Surrogate-model predictions

estimated r2SCAN run on germanium, Ru interstitial with charge +1 finished: long-range migration barrier = 0.59 eV
estimated HSE06 run on InGaAs2, interstitial Co atoms in charge state +2, ordered zinc-blende finished: migration barrier = 0.52 eV
estimated HSE06 run on Al2O3 (C2/m), -1 state of O-site As with an adjacent O vacancy, θ-phase finished: migration barrier = 4.32 eV
estimated HSE06 run on SiC (P63mc), vacancy-assisted Zn on C sites (with V_C) carrying total charge 0, 4H finished: migration barrier = 4.58 eV
ML-predicted HSE06 run on C, 0 state of the Cr interstitial, diamond-cubic finished: migration barrier = 2.58 eV
ML-estimated r2SCAN run on TiN (Fm-3m), vacancy-mediated Ca diffusion, rock-salt, on Ti's site, paired with a vacancy of Ti finished: migration enthalpy = 3.87 eV
estimated HSE06 run on HfSiO4 (I41/amd), Mn atom at an interstitial site [+1], zircon-type finished: migration energy = 0.53 eV
ML-predicted r2SCAN run on BAs (F-43m), interstitial N atom with charge 0, zinc-blende finished: long-range migration barrier = 1.52 eV
ML-estimated r2SCAN run on HfO2 (P21/c), Ru interstitial carrying total charge +1, monoclinic finished: migration energy = 3.1 eV
ML-r2SCAN run on ZrN, K on N moving with a neighbouring V_N, rock-salt finished: rate-limiting migration barrier = 3.67 eV
ML-estimated HSE06 run on ZnTe (F-43m), O on Te moving with a neighbouring V_Te carrying total charge 0, zinc-blende finished: migration barrier = 2.09 eV
ML-predicted HSE06 run on GaSb (F-43m), scandium hopping via vacancies, zinc-blende, on Ga's site, paired with a vacancy of Ga, charge +3 finished: activation energy for migration = 1.75 eV